Approximate values from a learned model for real and hypothetical materials (not calculations):

Formula, Space group, Case, Theory, Remark, Result
Ag4Ga18La9Pt3Sn6, No. 8, (20-1) surface, ML-r2SCAN, -, work function φ 3.85 eV
BiCo2Pt5Sn3V12, No. 139, -, ML-r2SCAN, -, ωp 2.23 eV
amorphous Hf42Al37As15Zr6 oxide, -, -, ML-r2SCAN+rVV10, a learned potential made the glass, energy of formation -3.22 eV atom⁻¹
As2Hf6Ru, No. 156, (11-20) surface, ML-r2SCAN, -, *H2O adsorption energy ΔE from r2SCAN -1.24 eV
Ca5Ni4O24V6, No. 70, -, ML-HSE06, -, ΔEf -2.53 eV atom⁻¹
melt-quenched amorphous Si19.5Mg11B6.1La4.1O47.5N11.9, -, -, ML-r2SCAN+rVV10, a learned potential made the glass, energy of formation -2.61 eV atom⁻¹
"BaZr0.75Ti0.25O3/Ba0.5Sr0.5HfO3 interface, (001) orientation, at the in-plane lattice constant of PbHfO3", -, -, an ML model of a dielectric-dependent hybrid with spin–orbit coupling, this method failed a lab check, valence-band edge of BaZr0.75Ti0.25O3 above that of Ba0.5Sr0.5HfO3 0.30 eV
monoclinic Ta2O5(100) contacted by hexagonal Zr(0001), -, -, ML-r2SCAN+rVV10 with HSE06 band edges, this method failed a lab check, Ec − EF at the interface 0.45 eV
F6GeSr, No. 166, antimony at the germanium position, ML-HSE06, further charges may be stable, E(0/1-) - E_VBM 5.83 eV
Bi(0001)/VSi2(11−21) stack, -, -, ML-r2SCAN+rVV10, this method failed a lab check, interfacial work of separation 0.92 J m-2
Co3MnSe4, No. 123, (101) surface, ML-r2SCAN, -, surface energy σ 0.45 J m-2
Au3Ba2Ge2PdZn2, No. 166, -, ML-r2SCAN, -, bulk modulus B 67 GPa